Estimates, from a fitted model

ML-estimated thermal conductivity [W/m·K]:
Zr0.6Hf0.4SbCo [F-43m], 12
TeSn3O6, 4.5
Fe2Ge2O7, 8
Tm0.288Al0.672Te, 2.0
Ca3AlSb3, 1.5
K2AgBiCl6, 0.42
MgP, 3.6
EuLiSbS3, 1.0